Estimated by a model fitted to DFT

{"formula": "Na(110) bonded to Mo-terminated MoB2(0001)", "xc": "surrogate r2SCAN+rVV10", "remark": "this method has passed no lab check, and failed one on pairs that react", "reversible work per unit area to separate the interface into two free surfaces [J m⁻²]": 1.45}
{"formula": "P63/mmc C(0001) on Fm-3m HoTe(100)", "xc": "surrogate r2SCAN+rVV10", "work per unit area to separate the interface into two free surfaces [J m⁻²]": 0.33}
{"formula": "Ti2AlC(0001)/Na2Te(111) interface", "xc": "surrogate r2SCAN+rVV10", "remark": "this method failed a lab check: work of separation", "work per unit area to separate the interface into two free surfaces [J m⁻²]": 1.11}
{"formula": "Pm-3m PrCd(110) on Fm-3m RaF2(111)", "xc": "surrogate r2SCAN+rVV10", "remark": "this method failed a lab check: work of separation", "work per unit area to separate the interface into two free surfaces [J m⁻²]": 0.75}
{"formula": "Bi2Ir2O7(100)/Nb5Te4(110) interface", "xc": "surrogate r2SCAN+rVV10", "work per unit area to separate the interface into two free surfaces [J m⁻²]": 1.23}
{"formula": "P4/nmm SmSF(001) on P-43m Cu3TaS4(100)", "xc": "surrogate r2SCAN+rVV10", "work per unit area to separate the interface into two free surfaces [J m⁻²]": 0.76}
{"formula": "Sb(0001)/bcc W(111) interface", "xc": "surrogate r2SCAN+rVV10", "work per unit area to separate the interface into two free surfaces [J m⁻²]": 2.89}
{"formula": "Pm-3m ZrRh3(111) on Fd-3m ScNi2(110)", "xc": "surrogate r2SCAN+rVV10", "work per unit area to separate the interface into two free surfaces [J m⁻²]": 4.3}
{"formula": "CuAl2(110)/AlSb(110) interface", "xc": "surrogate r2SCAN+rVV10", "remark": "this method failed a lab check: work of separation", "work per unit area to separate the interface into two free surfaces [J m⁻²]": 1.18}
{"formula": "Sr(0001)/TiAl3(101) interface", "xc": "surrogate r2SCAN+rVV10", "work per unit area to separate the interface into two free surfaces [J m⁻²]": 1.85}
{"formula": "LaCu2(10-11)/cubic CdS(111)A interface", "xc": "surrogate r2SCAN+rVV10", "remark": "this method failed a lab check: work of separation", "work per unit area to separate the interface into two free surfaces [J m⁻²]": 1.58}
{"formula": "I4/mmm Pa(101) on Fm-3m SrF2(111)", "xc": "surrogate r2SCAN+rVV10", "remark": "this method failed a lab check: work of separation", "work per unit area to separate the interface into two free surfaces [J m⁻²]": 0.85}
{"formula": "Ge2As2Te5(0001)/InTaO4(010) interface", "xc": "surrogate r2SCAN+rVV10", "work per unit area to separate the interface into two free surfaces [J m⁻²]": 0.46}
{"formula": "Ir(001) bonded to YF3(111)", "xc": "surrogate r2SCAN+rVV10", "remark": "this method failed a lab check: a work of adhesion's change between two substrates", "reversible work per unit area to separate the interface into two free surfaces [J m⁻²]": 0.66}
{"formula": "BiPO4(10-10)/Rb2S5(001) interface", "xc": "surrogate r2SCAN+rVV10", "work per unit area to separate the interface into two free surfaces [J m⁻²]": 0.51}
{"formula": "P63/mmc Mg(10-10) on Pbcn Mo2C(010)", "xc": "surrogate r2SCAN+rVV10", "work per unit area to separate the interface into two free surfaces [J m⁻²]": 3.06}
{"formula": "P63/mmc Ti3AlC2(0001) on Pna21 ZnGeN2(100)", "xc": "surrogate r2SCAN+rVV10", "remark": "this method failed a lab check: work of separation", "work per unit area to separate the interface into two free surfaces [J m⁻²]": 4.19}
{"formula": "B13C2(01-12)/CoSi2(110) interface", "xc": "surrogate r2SCAN+rVV10", "work per unit area to separate the interface into two free surfaces [J m⁻²]": 4.13}
{"formula": "CoB(210)/HfSi2(010) interface", "xc": "surrogate r2SCAN+rVV10", "work per unit area to separate the interface into two free surfaces [J m⁻²]": 4}
{"formula": "ThTe(110)/BaSrTi2O6(110) [perovskite (100)] interface", "xc": "surrogate r2SCAN+rVV10", "remark": "this method failed a lab check: work of separation", "work per unit area to separate the interface into two free surfaces [J m⁻²]": 1.84}
{"formula": "Mo2N(001)/GaO2H(100) interface", "xc": "surrogate r2SCAN+rVV10", "remark": "this method failed a lab check: work of separation", "work per unit area to separate the interface into two free surfaces [J m⁻²]": 1.26}
{"formula": "fcc Co(110)/RbSmSe2(10-14) interface", "xc": "surrogate r2SCAN+rVV10", "remark": "this method failed a lab check: work of separation", "work per unit area to separate the interface into two free surfaces [J m⁻²]": 1.37}
{"formula": "P-3m1 ZrTe2(0001) on P6/mmm ThNi2(0001)", "xc": "surrogate r2SCAN+rVV10", "work per unit area to separate the interface into two free surfaces [J m⁻²]": 1.87}
{"formula": "NbB2(10-11)/Si2N2O(010) interface", "xc": "surrogate r2SCAN+rVV10", "remark": "this method failed a lab check: work of separation", "work per unit area to separate the interface into two free surfaces [J m⁻²]": 1.83}